* P63/mmc Ti(0001) on C2/c SnNb2O6(11-1), fit 2: ML-r2SCAN+rVV10 with HSE06 band edges (remark: this method failed a lab check) electron barrier 0.23 eV
* niobium arsenide (001)/tungsten trioxide (001): ML-r2SCAN+rVV10 with HSE06 band edges (remark: this method failed a lab check) electron barrier -0.91 eV